Machine-learning estimates, not calculations

estimated r2SCAN+rVV10 predicts that cubic perovskite RbCaF3 (110)/tetragonal CdSnAs2 (110) has a work of separation of 0.75 J/m². estimated r2SCAN+rVV10 gives cubic YH2 (110)/trigonal La2O2S (0001) (remark: this method failed a lab check: work of separation) a work of separation of 1.43 J/m². estimated r2SCAN+rVV10 gives hexagonal Sr (10-10)/monoclinic Nb2Se (001) a work of separation of 1.29 J/m². estimated r2SCAN+rVV10 gives B2 YbIn (111)/rhombohedral Cs2O (0001) (remark: this method failed a lab check: work of separation) a work of separation of 0.49 J/m².